Surrogate-model predictions (not simulated directly).

amorphous Pt70La30 oxynitride with 13% N
functional: ML-r²SCAN
remark: a learned potential made the glass
energy of formation: -1.96 eV/atom

Al0.44Si0.39Sr0.17O1.61 glass
functional: ML-r²SCAN
remark: a learned potential made the glass
energy of formation: -3.11 eV/atom

amorphous Sb49Mg31Sc20 oxide
functional: ML-r²SCAN
remark: a learned potential made the glass
energy of formation: -2.46 eV/atom

Si0.1As0.54Te0.22S0.14 glass
functional: ML-r2SCAN+D3
remark: a learned potential made the glass
energy of formation: 0.00 eV/atom

amorphous Ge36As15Sb7S42
functional: ML-r2SCAN+D3
remark: a learned potential made the glass
energy of formation: -0.10 eV/atom

amorphous Si58Al36Ti6 oxide
functional: ML-r²SCAN
remark: a learned potential made the glass
energy of formation: -2.98 eV/atom

amorphous Ga97Ti3 oxide
functional: ML-r²SCAN
remark: a learned potential made the glass
energy of formation: -2.26 eV/atom

Si0.45Sb0.09S0.46 glass
functional: ML-r2SCAN+D3
remark: a learned potential made the glass
energy of formation: -0.34 eV/atom

Ta0.39Si0.36Mg0.25O1.945 glass
functional: ML-r²SCAN
remark: a learned potential made the glass
energy of formation: -2.95 eV/atom

As0.24Sb0.23Se0.53 glass
functional: ML-r2SCAN+D3
remark: a learned potential made the glass
energy of formation: -0.08 eV/atom

amorphous Si62Al38 oxynitride with 40% N
functional: ML-r²SCAN
remark: a learned potential made the glass
energy of formation: -2.16 eV/atom

amorphous Ta60S40 oxynitride with 21% N
functional: ML-r²SCAN
remark: a learned potential made the glass
energy of formation: -2.22 eV/atom

amorphous Sb24As25Al10Se41
functional: ML-r2SCAN+D3
remark: a learned potential made the glass
energy of formation: -0.22 eV/atom

amorphous Al72Sc20Si8 oxide
functional: ML-r²SCAN
remark: a learned potential made the glass
energy of formation: -3.22 eV/atom

SiAlTiOxNy glass (Si:Al:Ti = 57:26:17, O:N = 88:12)
functional: ML-r²SCAN
remark: a learned potential made the glass
energy of formation: -2.73 eV/atom

Sb0.16Te0.13S0.71 glass
functional: ML-r2SCAN+D3
remark: a learned potential made the glass
energy of formation: -0.01 eV/atom

SiSrOxNy glass (Si:Sr = 87:13, O:N = 65:35)
functional: ML-r²SCAN
remark: a learned potential made the glass
energy of formation: -2.24 eV/atom

Al0.36Mg0.32Si0.28Ti0.04O1.5 glass
functional: ML-r²SCAN
remark: a learned potential made the glass
energy of formation: -3.01 eV/atom

amorphous Sb89Ti11 oxynitride with 20% N
functional: ML-r²SCAN
remark: a learned potential made the glass
energy of formation: -1.53 eV/atom

amorphous As55Mg29Y16 oxynitride with 36% N
functional: ML-r²SCAN
remark: a learned potential made the glass
energy of formation: -1.89 eV/atom

Ga0.63As0.23Te0.14 glass
functional: ML-r2SCAN+D3
remark: a learned potential made the glass
energy of formation: -0.28 eV/atom

SiMgOxNy glass (Si:Mg = 75:25, O:N = 63:37)
functional: ML-r²SCAN
remark: a learned potential made the glass
energy of formation: -2.16 eV/atom

Al0.47Y0.25Ga0.2Sc0.08O1.5 glass
functional: ML-r²SCAN
remark: a learned potential made the glass
energy of formation: -3.16 eV/atom

Y0.4Si0.39Mg0.13La0.08O1.63 glass
functional: ML-r²SCAN
remark: a learned potential made the glass
energy of formation: -3.38 eV/atom